All values below are estimates from a machine-learned model of what the named method would give, not calculations or measurements. Some random noise has been added.

We report the estimated r2SCAN meta-GGA segregation energy (negative when the best interface site is more stable than a site inside the semiconductor) for an interface between Zr3Cu4Si2 (relaxed from COD 1539121) and Si (110) containing the phosphorus-on-Si substitution (remark: an idealized interface) as -1.1 eV.
The short answer is that the estimated r2SCAN+rVV10 separation energy per unit area (after relaxation, impurity kept on the side that minimizes the energy) for a film of Au (001) on V-terminated VB2 (0001) with carbon at a coverage of 0.82 ML at the interface (remark: this method has passed no lab check, and failed one on pairs that react) is about 1.5 J/m².
System: Sb (0001) bonded to RuB2 (110) with 7.6 atoms/nm² of carbon in between (remark: this method has passed no lab check, and failed one on pairs that react); functional: estimated r2SCAN+rVV10; interfacial work of separation (both surfaces relaxed, impurity retained by the one that binds it more strongly): 0.9 J/m².
The estimated HSE06 hybrid DFT result for the E_bind for neutral pair from neutral constituents (positive if bound) of a F(i)-Hf(i) pair in rutile SnO2 is 4.5 eV.
For B-terminated ZrB2 (0001) covered first with boron at 3.8 atoms per nm² and then with Na (110) (remark: this method has passed no lab check, and failed one on pairs that react), the relaxed separation work expected from estimated r2SCAN+rVV10 is 1.8 J/m².
Estimated interfacial dopant segregation energy for phosphorus occupying one Ge site located at the Ge (110)/TaSi2 boundary (remark: an idealized interface) (estimated r2SCAN meta-GGA): -1.9 eV.
Property: best-site segregation energy (interface minus semiconductor interior); system: aluminum at an interstitial site at the interface that Ge (100) forms with Ga (remark: an idealized interface); estimated r2SCAN meta-GGA value: about -2.64 eV.
The estimated r2SCAN+rVV10 functional places the relaxed interfacial work of separation for Cu (111)/YTaO4 (010) with an amount of boron equivalent to 0.60 ML between film and substrate (remark: this method failed a lab check: a work of adhesion's change between two substrates) at about 0.8 J/m².
Note on a layer of Cu (111) on a substrate of tetragonal zirconia-type ZrO2 (101) with zirconium at a dose of 8.8e14 cm^-2 sandwiched between them (remark: this method failed a lab check: a work of adhesion's change between two substrates): relaxed film-substrate work of separation with estimated r2SCAN+rVV10 is about 2.8 J/m².
Estimated relaxed film-substrate work of separation for an overlayer of Ir (111) on Sr2TiO4 (001) with nitrogen impurities at 3.3e14 cm⁻² at the buried interface (remark: not checked against measurements) (estimated r2SCAN meta-GGA): 0.8 J/m².
